Cs5AgPo2SeO6 [P-3, No. 147] by ML-r2SCAN+rVV10 → electron effective mass 1.37 mₑ
ordered MgTe0.75S0.25 [Pmm2, No. 25] by ML-r2SCAN+rVV10 → hole mass 0.79 mₑ
La(SO4)Cl [P21/c], (100) surface, from the bulk band edges by ML-DFT-r2SCAN → valence band maximum below the vacuum level 8.67 eV
C40-type VSi2(11−21) covered by CuZn(110) by ML-r2SCAN+rVV10 (remark: this method failed a lab check) → reversible work per unit area to separate the interface into two free surfaces 2.75 J m⁻²
Ta solute in Ru at 600 K by ML-DFT-r2SCAN → ΔG_seg (bulk → GB) -0.26 eV
Ni(HPO3)2 [P-3m1, No. 164], (0001) face by ML-r2SCAN+rVV10 → valence band maximum below the vacuum level 6.68 eV
InAs/Al0.0625Ga0.9375Sb on In0.875Ga0.125As(001) by ML-HSE06 with spin–orbit coupling (remark: this method failed a lab check) → CBM of Al0.0625Ga0.9375Sb relative to InAs 0.99 eV
Mg3Ni3Te2O12 [P-43m, No. 215] by ML-DFT-r2SCAN → hole mass 10.2 mₑ
BiGaO3/PbGe0.5Hf0.5O3 heterojunction, pseudomorphic on NdScO3(001) by an ML model of a dielectric-dependent hybrid with spin–orbit coupling (remark: this method failed a lab check) → VBM of BiGaO3 relative to PbHf0.5Ge0.5O3 0.07 eV
SnBrCl [Pnma, No. 62], (011) face by ML-DFT-r2SCAN → valence band maximum below the vacuum level 6.69 eV
Li2CuSb [P4/nmm, No. 129] by ML-r2SCAN+rVV10 → isotopically pure average lattice thermal conductivity at 300 K (r2SCAN, BTE) 2.82 W/(m K)
tetragonal Hf5Te4(110)/trigonal CaMg2Sb2(0001) interface by ML-r2SCAN+rVV10 (remark: this method failed a lab check) → work per unit area to separate the interface into two free surfaces 0.69 J m⁻²